Machine-learning estimates, not calculations

crystal, functional, remark, interfacial work of separation [J/m²]
Ta₂O₅ (100) on a MgSiN₂ (010) substrate, estimated r2SCAN+rVV10, -, 2.7
LaGaO₃ (001) on an YScO₃ (100) substrate, estimated r2SCAN+rVV10, -, 2.9
YB₂ (101̄1) on a tetragonal ZrO₂ (001) substrate, estimated r2SCAN+rVV10, this method failed a lab check: work of separation, 1.7
NbIr₃ (110) on a MgF₂ (100) substrate, estimated r2SCAN+rVV10, this method failed a lab check: work of separation, 0.8
R-3c AlF3(11-20) on P3121 GeO2(01-11), estimated r2SCAN+rVV10, -, 1.3
HgF₂ (110) on a GaAs (110) substrate, estimated r2SCAN+rVV10, -, 2
Pm-3n Nb3Ge(111) on P63/mmc Ru(0001), estimated r2SCAN+rVV10, -, 4.5
BeTe (110) on a RuGa₂ (111) substrate, estimated r2SCAN+rVV10, -, 0.8
monoclinic Ga₂O₃ (100) on a CsAu (100) substrate, estimated r2SCAN+rVV10, -, 0.6
KMgF₃ (100) on a FeP₂ (101) substrate, estimated r2SCAN+rVV10, -, 0.6
monoclinic MoO₂ (010) on a CaMg₂N₂ (0001) substrate, estimated r2SCAN+rVV10, this method failed a lab check: work of separation, 1.4
LiRhO₂ (101̄4) on a ZnPtF₆ (011̄2) substrate, estimated r2SCAN+rVV10, -, 1
β-MoTe₂ (001) on a LiPb (112̄0) substrate, estimated r2SCAN+rVV10, -, 0.5
ThRh₃ (111) on a K₂SO₄ (100) substrate, estimated r2SCAN+rVV10, this method failed a lab check: work of separation, 0.8
Sc₄C₃ (100) on a tetragonal HfO₂ (001) substrate, estimated r2SCAN+rVV10, -, 2
P63/mmc Hf(0001) on R-3m GeSb2Te4(0001), estimated r2SCAN+rVV10, this method failed a lab check: work of separation, 1.9
HfN (100) on a TiRe (111) substrate, estimated r2SCAN+rVV10, -, 3.8
Ce (001) bonded to SrMoO₄ (001) (scheelite type), estimated r2SCAN+rVV10, this method failed a lab check: a work of adhesion's change between two substrates, 1.4
Ni (100) on a ScRh₃ (100) substrate, estimated r2SCAN+rVV10, -, 4.6
MgCu₂ (100) on a CdO (100) substrate, estimated r2SCAN+rVV10, this method failed a lab check: work of separation, 1.8
Mg (0001) bonded to ScN (001) (rock salt type), estimated r2SCAN+rVV10, this method failed its lab check, 1
MgSiAs₂ (101) on a Mg₂NF (001) substrate, estimated r2SCAN+rVV10, -, 0.8
F-43m InP(110) on Pm-3m RbAu(100), estimated r2SCAN+rVV10, -, 0.9
Fm-3m Xe(100) on P-4m2 AlInAs2(100) [zincblende (110)], estimated r2SCAN+rVV10, -, 0.2